# Properties predicted by machine learning for known or invented materials (not first-principles results)

With ML-r2SCAN, we obtain for K2Ag2PuS4 (potassium silver plutonium sulfide) in C2/m a c-axis hole effective mass of 1.75 m_e.
With ML-r2SCAN+rVV10, we obtain for La3AgGeTe7 in P63 a c-axis hole effective mass of 1.27 m_e.